Estimated by a model fitted to DFT

Crystal; Space group; System; Method; Result
silicon; -; As occupying one Si site and an extra Li atom between lattice sites on neighbouring sites; surrogate HSE06; binding energy with the Fermi level at mid-gap -0.47 eV
polar orthorhombic HfO2; Pca21; K_Hf-Ti_Hf complex; surrogate HSE06; binding energy (positive if they attract) (K_Hf(0) + Ti_Hf(0) → K_Hf–Ti_Hf(0)) 0.91 eV